Predictions of a model fitted to DFT:

When the (100) AuPt₂Zr surface (I4/mmm) is calculated with ML-DFT (r2SCAN), the surface energy per unit area is 1.82 J m⁻².